Estimated by a model fitted to DFT

{"formula": "face-centered cubic Al (100)/hexagonal close-packed Lu (10-10) interface", "xc": "ML-estimated r2SCAN+rVV10", "work of separation [J/m2]": 2.79}
{"formula": "Re (0001)–CrB-type NbB (010) interface", "xc": "ML-estimated r2SCAN+rVV10", "remark": "this method has passed no lab check, and failed one on pairs that react", "work of separation [J/m2]": 4.85}
{"formula": "P63/mmc Pt2B(10-10) on Pm-3m Ti3AlN(111)", "xc": "ML-estimated r2SCAN+rVV10", "work of separation [J/m2]": 4.86}
{"formula": "trigonal Sc2C (01-11)/hexagonal FeSn (20-21) interface", "xc": "ML-estimated r2SCAN+rVV10", "work of separation [J/m2]": 2.18}
{"formula": "hexagonal SrAgP (0001)/ε-GaSe (0001) interface", "xc": "ML-estimated r2SCAN+rVV10", "work of separation [J/m2]": 0.61}
{"formula": "cubic SrS (100)/tetragonal GeO2 (110) interface", "xc": "ML-estimated r2SCAN+rVV10", "work of separation [J/m2]": 0.72}
{"formula": "P4/mmm MnPt(001) on Pnma FeB(210)", "xc": "ML-estimated r2SCAN+rVV10", "work of separation [J/m2]": 3.98}
{"formula": "orthorhombic Rb2Se3 (010)/cubic BaO (100) interface", "xc": "ML-estimated r2SCAN+rVV10", "work of separation [J/m2]": 0.36}
{"formula": "tetragonal CaMoO4 (001)/SiO2 (001) (P4_12_12) interface", "xc": "ML-estimated r2SCAN+rVV10", "work of separation [J/m2]": 2.13}
{"formula": "Fm-3m HfC(100) on I4/mmm Y2BiO2(103)", "xc": "ML-estimated r2SCAN+rVV10", "work of separation [J/m2]": 1.44}
{"formula": "face-centered cubic Pt (111)/trigonal Ag2F (10-10) interface", "xc": "ML-estimated r2SCAN+rVV10", "work of separation [J/m2]": 2}
{"formula": "FeB-type TiB (001)/rutile-type RuO2 (110) interface", "xc": "ML-estimated r2SCAN+rVV10", "work of separation [J/m2]": 6.36}
{"formula": "Pm-3m Ni3Si(100) on R-3m Bi(01-15)", "xc": "ML-estimated r2SCAN+rVV10", "work of separation [J/m2]": 2.27}
{"formula": "C2/m Ta2Te3(20-1) on Fm-3m NaH(100)", "xc": "ML-estimated r2SCAN+rVV10", "remark": "this method failed a lab check: work of separation", "work of separation [J/m2]": 0.27}
{"formula": "hexagonal BaAg5 (11-21)/monoclinic TaSe3 (001) interface", "xc": "ML-estimated r2SCAN+rVV10", "work of separation [J/m2]": 1.15}
{"formula": "P63/mmc WB2(0001) on Pnma IrSi(101)", "xc": "ML-estimated r2SCAN+rVV10", "work of separation [J/m2]": 4.85}
{"formula": "cubic GaAs (100)/tetragonal AgLaOS (102) interface", "xc": "ML-estimated r2SCAN+rVV10", "work of separation [J/m2]": 1}
{"formula": "Fm-3m ThO2(110) on R-3m KDyS2(10-14)", "xc": "ML-estimated r2SCAN+rVV10", "work of separation [J/m2]": 1.15}
{"formula": "hexagonal VB2 (10-11)/Co2Si-type Ni2Ge (101) interface", "xc": "ML-estimated r2SCAN+rVV10", "work of separation [J/m2]": 3.18}
{"formula": "Li (110)–olivine-type BeAl2O4 (100) interface", "xc": "ML-estimated r2SCAN+rVV10", "remark": "this method failed a lab check: a work of adhesion's change between two substrates", "work of separation [J/m2]": 2.08}
{"formula": "V(110) on Ga2O3(010) (β-gallia structure)", "xc": "ML-estimated r2SCAN+rVV10", "remark": "this method failed a lab check: a work of adhesion's change between two substrates", "work of separation [J/m2]": 3.91}
{"formula": "trigonal Ta2C (01-11)/rhombohedral CuInO2 (01-12) interface", "xc": "ML-estimated r2SCAN+rVV10", "remark": "this method failed a lab check: work of separation", "work of separation [J/m2]": 2.38}
{"formula": "cubic Ba3SnO (100)/hexagonal Ti (0001) interface", "xc": "ML-estimated r2SCAN+rVV10", "work of separation [J/m2]": 1.96}
{"formula": "hexagonal Co (10-10)/tetragonal LaCuOSe (102) interface", "xc": "ML-estimated r2SCAN+rVV10", "remark": "this method failed a lab check: work of separation", "work of separation [J/m2]": 1.46}